Surrogate-model predictions

compound	symmetry	case	method	remark	result
molybdenite (molybdenum(IV) sulfide)	P6₃/mmc	complex of an Al-on-Mo substitution and a Se-on-S substitution	ML-predicted DFT-HSE06	shallow levels aren't counted	(3-/2-) CTL above the VBM 1.05 eV
α-stannous oxide	P4/nmm	complex of an I-on-O substitution and H in an interstitial position	estimated DFT-HSE06	-	Eb (neutral defects, positive if bound) -0.09 eV
zinc-blende ZnS	-	complex of a Fe-on-Zn substitution and Ni in an interstitial position	ML-DFT-HSE06	-	Eb (Fe_Zn⁰ + Niᵢ⁺ ⇌ (Fe_Zn-Niᵢ)⁺, positive if bound) 0.34 eV
β-Si3N4	P63/m	B on Si's site next to interstitial vanadium (V, which isn't a vacancy)	surrogate DFT-HSE06	-	Eb (B_Si⁻ + vanadiumᵢ²⁺ ⇌ (B_Si-vanadiumᵢ)⁺, positive if bound) 2.3 eV
monoclinic HfO2	P21/c	B on Hf's site next to Ta on Hf's site	estimated DFT-HSE06	-	Eb (B_Hf⁺ + Ta_Hf⁺ ⇌ (B_Hf-Ta_Hf)²⁺, positive if bound) 0.13 eV
α-quartz SiO2	P3221	I on O's site next to Zr on Si's site	estimated DFT-HSE06	-	Eb (Fermi energy at mid-gap, positive if bound) 0.71 eV
α-Al2O3	R-3c	La on Al's site next to interstitial vanadium (V, which isn't a vacancy)	estimated DFT-HSE06	shallow levels aren't counted	(2+/3+) CTL above the VBM 2.34 eV
cubic diamond (carbon)	-	complex of Cd at a substitutional site and Sn at a substitutional site	ML-predicted DFT-HSE06	shallow levels aren't counted	(+/2+) CTL above the VBM 0.01 eV
β-gallia	-	complex of a Ca-on-Ga substitution and a Nb-on-Ga substitution	estimated DFT-HSE06	shallow levels aren't counted	(+/2+) CTL below the CBM 3.99 eV
zinc(II) selenide	-	complex of H in an interstitial position and K in an interstitial position	surrogate DFT-HSE06	-	Eb (Hᵢ⁺ + Kᵢ⁺ ⇌ (Hᵢ-Kᵢ)²⁺, positive if bound) -0.22 eV
wurtzite GaN	P63mc	F on N's site next to Zr on Ga's site	ML-estimated DFT-HSE06	shallow levels aren't counted	(+/3+) CTL below the CBM 1.31 eV
rutile (titania)	-	complex of a Hf-on-Ti substitution and a Li-on-Ti substitution	surrogate DFT-HSE06	-	Eb (Hf_Ti⁰ + Li_Ti³⁻ ⇌ (Hf_Ti-Li_Ti)³⁻, positive if bound) -0.05 eV